Estimated by a model fitted to DFT

crystal; theory; remark; work of separation [J/m²]
Re(0001) in contact with TiSi2(010) (C49 structure); estimated r2SCAN+rVV10; this method has passed no lab check, and failed one on pairs that react; 5.03
SrAgP(10-12) on a KCl(100) substrate; estimated r2SCAN+rVV10; -; 0.46
Fe(110) in contact with MoN(0001) (δ-MoN type); estimated r2SCAN+rVV10; this method has passed no lab check, and failed one on pairs that react; 4.05
HfRu(110) on a SrHfO3(001) substrate; estimated r2SCAN+rVV10; this method failed a lab check: work of separation; 2.43